Estimates from a network trained on simulations for real and hypothetical materials.

When amorphous aluminum hafnium oxynitride (Hf/(Al+Hf) = 0.34, N/(N+O) = 0.49) is calculated with ML-r²SCAN (remark: a learned potential made the glass), the zero-frequency dielectric constant is 14.4.

When amorphous Zr85Ni15 oxide is calculated with ML-r²SCAN (remark: a learned potential made the glass), the zero-frequency dielectric constant is 23.2.

We ran ML-r²SCAN on a-Ge0.38Si0.09As0.2Se0.33 (remark: a learned potential made the glass) and found that its zero-frequency dielectric constant is 17.0.

We ran ML-r²SCAN on a-Ti0.48Ge0.43B0.09O1.96 (remark: a learned potential made the glass) and found that its zero-frequency dielectric constant is 12.3.

We ran ML-r²SCAN on amorphous silicon sodium oxynitride (Na/(Si+Na) = 0.41, N/(N+O) = 0.26) (remark: a learned potential made the glass) and found that its zero-frequency dielectric constant is 6.67.

We ran ML-r²SCAN on a-Te0.77Bi0.12Zr0.11O1.94 (remark: a learned potential made the glass) and found that its zero-frequency dielectric constant is 22.0.

We ran ML-r²SCAN on a-Lu0.49Ba0.3Si0.21O1.46 (remark: a learned potential made the glass) and found that its zero-frequency dielectric constant is 12.9.

We ran ML-r²SCAN on amorphous Al43Sc30Ni27 oxide (remark: a learned potential made the glass) and found that its zero-frequency dielectric constant is 12.8.

When a-Al0.59N0.23H0.18 (mass density 2.502 g cm⁻³) is calculated with ML-r²SCAN (remark: a learned potential made the glass), the zero-frequency dielectric constant is 12.4.

When amorphous Nb35Se58S7 is calculated with ML-r²SCAN (remark: a learned potential made the glass), the zero-frequency dielectric constant is 16.8.

When a-Hf0.41Ti0.24Y0.18Al0.17O1.82 is calculated with ML-r²SCAN (remark: a learned potential made the glass), the zero-frequency dielectric constant is 19.3.

When a-Zr0.62Y0.38O1.81 is calculated with ML-r²SCAN (remark: a learned potential made the glass), the zero-frequency dielectric constant is 22.1.

We ran ML-r²SCAN on a-Zr0.55Li0.35Nb0.1O1.53 (remark: a learned potential made the glass) and found that its zero-frequency dielectric constant is 20.3.

We ran ML-r²SCAN on a-Al0.54Ta0.27Si0.19O1.86 (remark: a learned potential made the glass) and found that its zero-frequency dielectric constant is 9.1.

We ran ML-r²SCAN on a-Ta0.59Nb0.34Te0.07O2.46 (remark: a learned potential made the glass) and found that its zero-frequency dielectric constant is 20.7.

We ran ML-r²SCAN on a-Zn0.38W0.34Si0.28O1.96 (remark: a learned potential made the glass) and found that its zero-frequency dielectric constant is 8.4.

We ran ML-r²SCAN on a-Ta0.39S0.61 (remark: a learned potential made the glass) and found that its zero-frequency dielectric constant is 17.3.

When a-Ta0.47Ga0.44Si0.09O2.01 is calculated with ML-r²SCAN (remark: a learned potential made the glass), the zero-frequency dielectric constant is 12.3.

When indium-silver-germanium-selenium glass (25 at.% In, 14 at.% Ag, 20 at.% Ge and 41 at.% Se) is calculated with ML-r²SCAN (remark: a learned potential made the glass), the zero-frequency dielectric constant is 24.8.

We ran ML-r²SCAN on amorphous Al37Cu29Sr21Si13 oxide (remark: a learned potential made the glass) and found that its zero-frequency dielectric constant is 9.5.

When a-Ge0.39Te0.12S0.49 is calculated with ML-r²SCAN (remark: a learned potential made the glass), the zero-frequency dielectric constant is 11.4.

We ran ML-r²SCAN on a-Ga0.12Ta0.06Te0.48Se0.34 (remark: a learned potential made the glass) and found that its zero-frequency dielectric constant is 23.9.

When amorphous S76Zr15Ga9 oxide is calculated with ML-r²SCAN (remark: a learned potential made the glass), the zero-frequency dielectric constant is 7.14.

We ran ML-r²SCAN on amorphous aluminum bismuth yttrium oxynitride (Bi/(Al+Bi+Y) = 0.36, Y/(Al+Bi+Y) = 0.19, N/(N+O) = 0.53) (remark: a learned potential made the glass) and found that its zero-frequency dielectric constant is 18.6.